Estimated by a model fitted to DFT

## ZnS (space group F-43m), Ni_Zn–V_Zn pair in charge state -1, zinc-blende
ML-predicted r2SCAN results
rate-limiting migration barrier: 1.27 eV

## BeO (space group P63mc), vacancy-mediated Br_O (V_O partner), q = -1, wurtzite
ML-estimated HSE06 results
migration barrier: 5.69 eV

## tetragonal ZrO2, Cl_O bound to a nearest-neighbour O vacancy, q = -1
estimated HSE06 results
activation energy for migration: 2.97 eV

## C, Ba on the C site paired with a C vacancy in the +2 charge state, diamond-cubic
ML-r2SCAN results
rate-limiting migration barrier: 8.93 eV

## GaP, interstitial Au carrying total charge +1, zinc-blende
estimated HSE06 results
energy barrier for diffusion (excluding formation): 0.51 eV

## wurtzite ZnO, Cr_i in charge state +1
estimated r2SCAN results
migration barrier: 0.63 eV

## NiSi, vacancy-mediated Ag_Ni (V_Ni partner), orthorhombic
surrogate r2SCAN results
migration barrier: 2.45 eV

## LiTaO3, Te_O–V_O pair in charge state 0, rhombohedral
estimated r2SCAN results
migration barrier: 3.53 eV

## LaAlO3, +2 state of mobile interstitial Ca, rhombohedral
ML-HSE06 results
migration energy: 1.44 eV

## HfO2 (space group P21/c), interstitially diffusing B in charge state -1, monoclinic
ML-estimated r2SCAN results
long-range migration barrier: 1.81 eV

## AlAs (space group F-43m), migration of interstitial S, zinc-blende, charge 0
estimated r2SCAN results
diffusion barrier: 1.11 eV

## Ir, substitutional Nb on the Ir sublattice diffusing with a Ir vacancy, fcc
ML-estimated r2SCAN results
energy barrier for diffusion (excluding formation): 2.48 eV

## orthorhombic Si2N2O, Sn in interstitial configuration [+4]
ML-estimated r2SCAN results
migration barrier: 1.42 eV

## ZnSe (space group F-43m), interstitial As diffusion, zinc-blende, charge +2
estimated r2SCAN results
diffusion barrier: 0.64 eV

## TaN, Ta-site Li with an adjacent Ta vacancy, WC-type
ML-r2SCAN results
energy barrier for diffusion (excluding formation): 2.79 eV

## TiO2 (space group P42/mnm), W atom at an interstitial site in charge state +3, rutile
surrogate r2SCAN results
hopping barrier for long-range diffusion: 1.82 eV